Values estimated by a neural network for real and hypothetical materials (not first-principles results).

We ran ML-r²SCAN and HSE06 on trigonal PdSnTeO6 in P-31c, #163 and found that its electronic zero-frequency reflectivity R(0) is 0.125.